# Values estimated by a neural network for materials that may not exist (not simulated directly)

At the ML-r2SCAN meta-GGA level, Sr$_{2}$Ti$_{2}$Rh$_{2}$SF$_{2}$ in #139 shows a vibrational Helmholtz free energy at 200 K of 15 meV/atom.
According to ML-r2SCAN+U, the chromium titanium oxide Cr$_{2}$Ti$_{2}$O$_{7}$ in #2 has a vibrational Helmholtz free energy at 200 K of 70 meV/atom.
According to ML-r2SCAN meta-GGA, Sc$_{3}$SbO$_{3}$ in #12 has a vibrational Helmholtz free energy at 200 K of 39 meV/atom.
At the ML-r2SCAN+rVV10 level, the francium potassium antimonide Fr$_{2}$KSb in #129 shows a vibrational Helmholtz free energy at 200 K of -46 meV/atom.
At the ML-r2SCAN meta-GGA level, CaCoO(AsO$_{4}$) in #19 shows a vibrational Helmholtz free energy at 200 K of 64 meV/atom.
According to ML-r2SCAN meta-GGA, In$_{2}$P$_{3}$N$_{7}$ in #113 has a vibrational Helmholtz free energy at 200 K of 91 meV/atom.
At the ML-r2SCAN meta-GGA level, Hf$_{4}$ON$_{3}$ in #221 shows a vibrational Helmholtz free energy at 200 K of 39 meV/atom.
At the ML-r2SCAN meta-GGA level, Ce$_{2}$AlV$_{2}$O$_{8}$F$_{5}$ in #12 shows a vibrational Helmholtz free energy at 200 K of 54 meV/atom.
According to ML-r2SCAN+rVV10, Ba2MgGa2As4 in Pc has a vibrational Helmholtz free energy at 200 K of -3 meV/atom.
At the ML-r2SCAN+rVV10 level, the bismuth scandium telluride BiScTe$_{3}$ in #160 shows a vibrational Helmholtz free energy at 200 K of -19 meV/atom.
According to ML-r2SCAN meta-GGA, In5Sn6Br3F16 in R3m has a vibrational Helmholtz free energy at 200 K of 1 meV/atom.
At the ML-r2SCAN+U level, Ca$_{2}$Mn$_{16}$VSnO$_{32}$ in #8 shows a vibrational Helmholtz free energy at 200 K of 61 meV/atom.
At the ML-r2SCAN+rVV10 level, NdInBi in F-43m shows a vibrational Helmholtz free energy at 200 K of -30 meV/atom.
According to ML-r2SCAN meta-GGA, the lanthanum platinum tungsten nitride La$_{9}$Pt$_{3}$W$_{2}$N$_{5}$ in #107 has a vibrational Helmholtz free energy at 200 K of 3 meV/atom.
According to ML-r2SCAN meta-GGA, K3Li2GaMo4O16 in I-42d has a vibrational Helmholtz free energy at 200 K of 50 meV/atom.
At the ML-r2SCAN+rVV10 level, YAu3S3 in Im-3 shows a vibrational Helmholtz free energy at 200 K of -5 meV/atom.
At the ML-r2SCAN+rVV10 level, Ga$_{2}$Se$_{2}$S in #12 shows a vibrational Helmholtz free energy at 200 K of 8 meV/atom.
At the ML-r2SCAN+U level, CaMnSbO$_{6}$ in #163 shows a vibrational Helmholtz free energy at 200 K of 56 meV/atom.
At the ML-r2SCAN+U level, Ba3Al2O8 in C2 shows a vibrational Helmholtz free energy at 200 K of 48 meV/atom.
According to ML-r2SCAN meta-GGA, the aluminum indium gallium phosphide Al$_{4}$InGaP$_{6}$ in #15 has a vibrational Helmholtz free energy at 200 K of 37 meV/atom.
According to ML-r2SCAN+rVV10, the magnesium gallium telluride MgGa$_{2}$Te$_{4}$ in #111 has a vibrational Helmholtz free energy at 200 K of -8 meV/atom.
According to ML-r2SCAN+U, Ba$_{3}$Fe$_{2}$CO$_{9}$ in #164 has a vibrational Helmholtz free energy at 200 K of 51 meV/atom.
At the ML-r2SCAN meta-GGA level, LiB$_{6}$Si in #38 shows a vibrational Helmholtz free energy at 200 K of 114 meV/atom.
According to ML-r2SCAN meta-GGA, the copper germanide Cu$_{2}$Ge in #62 has a vibrational Helmholtz free energy at 200 K of -1 meV/atom.